Surrogate-model predictions

crystal  method  remark  result
P42/n Zr3Si(100) on P42/mnm IrO2(101)  surrogate r2SCAN+rVV10  -  work of separation per unit area 5.6 J m⁻²
body-centered tetragonal In (101)/hexagonal Zr (10-10)  surrogate r2SCAN+rVV10  -  work of separation per unit area 2.52 J m⁻²
P4132 Ta3Al2C(110) on Fm-3m Rb2O(110)  surrogate r2SCAN+rVV10  this method failed a lab check: work of separation  work of separation per unit area 2.02 J m⁻²
Pt (001)/CuAl2-type W2B (101)  surrogate r2SCAN+rVV10  this method has passed no lab check, and failed one on pairs that react  interface separation energy 5.69 J m⁻²
cubic LaPd3 (111)/hexagonal WSe2 (0001)  surrogate r2SCAN+rVV10  this method failed a lab check: work of separation  work of separation per unit area 0.91 J m⁻²
tetragonal KInTe2 (211)/InSe (0001) [P63/mmc]  surrogate r2SCAN+rVV10  -  work of separation per unit area 0.21 J m⁻²
tetragonal BaNb4O6 (001)/Pu2C3-type Y2C3 (100)  surrogate r2SCAN+rVV10  -  work of separation per unit area 1.97 J m⁻²
orthorhombic BaTiO3 (100)/cubic PbSe (100)  surrogate r2SCAN+rVV10  -  work of separation per unit area 0.58 J m⁻²
R-3m B13C2(0001) on Pnma LaGaO3(110)  surrogate r2SCAN+rVV10  this method failed a lab check: work of separation  work of separation per unit area 3.58 J m⁻²
hcp Lu (10-11)/hexagonal LaZn5 (10-10)  surrogate r2SCAN+rVV10  -  work of separation per unit area 2.79 J m⁻²
bcc W (110)/antifluorite Ir2P (111)  surrogate r2SCAN+rVV10  -  work of separation per unit area 4.6 J m⁻²
tetragonal W2B (101)/cubic YIr2 (110)  surrogate r2SCAN+rVV10  -  work of separation per unit area 6.12 J m⁻²
P63/mmc Zr2InN(0001) on P42/mnm TiO2(110)  surrogate r2SCAN+rVV10  this method failed a lab check: work of separation  work of separation per unit area 3.75 J m⁻²
cubic YbHg (111)/pyrite-type PdAs2 (111)  surrogate r2SCAN+rVV10  -  work of separation per unit area 2.66 J m⁻²
P4/mmm NbRu(101) on Cmcm NiB(010)  surrogate r2SCAN+rVV10  -  work of separation per unit area 4.04 J m⁻²
P63/mmc Mg(10-11) on P42/mnm CrO2(110)  surrogate r2SCAN+rVV10  -  work of separation per unit area 3.39 J m⁻²